1. Sr6Ta5Bi7As6O20 [P-1, #2]: ML-r²SCAN+rVV10 shifted to the HSE06 gap refractive index at long wavelengths 2.86
2. C14H16Cl2N2O6 [P-1, #2]: ML-r²SCAN+rVV10 shifted to the HSE06 gap refractive index at long wavelengths 1.76
3. CuC5NH3At4 [P-1, #2]: ML-r²SCAN+rVV10 shifted to the HSE06 gap refractive index at long wavelengths 2.33
4. BiCl3 [P1]: ML-r²SCAN shifted to the HSE06 gap + spin-orbit coupling refractive index at long wavelengths 2.16
5. Li7AmO6 [R3, #146]: ML-r²SCAN shifted to the HSE06 gap refractive index at long wavelengths 1.86
6. C2H18CoN2O12S2 [P-1, #2]: ML-r²SCAN+U+rVV10 shifted to the HSE06 gap refractive index at long wavelengths 1.551
7. Ra6Co3ScO12 [P1, #1]: ML-r²SCAN+U shifted to the HSE06 gap refractive index at long wavelengths 2.04
8. Li6Zn3CoAgSe8 [P63/mmc, #194]: ML-r²SCAN shifted to the HSE06 gap refractive index at long wavelengths 2.64
9. MgPtTi4O10 [Amm2, #38]: ML-r²SCAN+U shifted to the HSE06 gap refractive index at long wavelengths 2.29
10. NaVSi2O6 [P21/c]: ML-r²SCAN+U shifted to the HSE06 gap refractive index at long wavelengths 1.71
11. Nb2TlInO8 [C2/c, #15]: ML-r²SCAN shifted to the HSE06 gap refractive index at long wavelengths 2.25
12. Na2PbI4 [Cmmm, #65]: ML-r²SCAN shifted to the HSE06 gap + spin-orbit coupling refractive index at long wavelengths 2.14